Approximate values: calculated results with some random noise added.

Within approximate DFT (r2SCAN), the segregation energy at the most favourable site for F in the Ag matrix (T = 850 K) comes to about -0.8 eV.
The approximate DFT (r2SCAN) result for the segregation energy at the most favourable site of Ca in the Mo matrix (T = 550 K) is about -2.10 eV.
Checked the approximate DFT (r2SCAN) segregation energy at the most favourable site for Ta in hcp Co at 800 K and got about -0.23 eV.
The table lists the approximate DFT (r2SCAN) segregation energy at the most favourable site for La in Au at 750 K as -1.32 eV.
For the segregation energy at the most favourable site for Pt in an hcp Co matrix (T = 800 K), the approximate DFT (r2SCAN) value is -0.37 eV.
Applied to In in the W matrix (T = 750 K), approximate DFT (r2SCAN) gives the segregation energy at the most favourable site as about -1.69 eV.
Approximate DFT (r2SCAN) segregation energy at the most favourable site for Sr in the Cu matrix (T = 700 K): about -2.5 eV.
The approximate DFT (r2SCAN) segregation energy at the most favourable site for vanadium in the Cu matrix (T = 450 K) is about -0.5 eV.
